Estimated by a model fitted to DFT

{"compound": "P63mc PbI2(0001) on I4/m Ga2Te5(100)", "method": "surrogate r2SCAN+rVV10", "work of separation [J/m²]": 0.17}